Predictions of a model fitted to DFT for real and hypothetical materials.

When Pa2Co5AlNi2 (P4/mbm) is calculated with ML-DFT (r2SCAN), the single-crystal elastic constant C44 is 61.8 GPa.

We ran ML-DFT (r2SCAN) on SrHfN2 (R-3m) and found that its single-crystal elastic constant C44 is 118.0 GPa.

We ran ML-DFT (r2SCAN) on TaWMoMn (F-43m) and found that its single-crystal elastic constant C44 is 103.1 GPa.

We ran ML-r2SCAN+rVV10 on SnPbSeS (Fdd2) and found that its single-crystal elastic constant C44 is 17.8 GPa.

We ran ML-DFT (r2SCAN) on Ta3Al3Co19Si15P (R-3m) and found that its single-crystal elastic constant C44 is 111.5 GPa.

When BaPt2AlGa (P4/nmm) is calculated with ML-DFT (r2SCAN), the single-crystal elastic constant C44 is 33.6 GPa.

We ran ML-DFT (r2SCAN) on Zr4C3 (I4/mmm) and found that its single-crystal elastic constant C44 is 100.0 GPa.

We ran ML-r2SCAN+rVV10 on Sn(SeCN)F (I-42m) and found that its single-crystal elastic constant C44 is 6.6 GPa.

We ran ML-DFT (r2SCAN) on LaYb6Sc12Sn6Au13 (Im-3) and found that its single-crystal elastic constant C44 is 40.7 GPa.

When Mn5AgAs2 (I4/mcm) is calculated with ML-DFT (r2SCAN), the single-crystal elastic constant C44 is 40.4 GPa.

We ran ML-DFT (r2SCAN) on Rb2CaO2 (I4/mmm) and found that its single-crystal elastic constant C44 is 4.2 GPa.

We ran ML-r2SCAN+rVV10 on BaSrAlGeN (P2_1/m) and found that its single-crystal elastic constant C44 is 30.1 GPa.

When Cu3Al3S4Se2 (Cc) is calculated with ML-r2SCAN+rVV10, the single-crystal elastic constant C44 is 40.7 GPa.

We ran ML-DFT (r2SCAN) on Zr4Zn4Cr2Si3TePd6 (P-43m) and found that its single-crystal elastic constant C44 is 66.4 GPa.

When Ca2OS (Cm) is calculated with ML-DFT (r2SCAN), the single-crystal elastic constant C44 is 35.8 GPa.

We ran ML-DFT (r2SCAN) on ScCo2Re2 (I4/mmm) and found that its single-crystal elastic constant C44 is 67.3 GPa.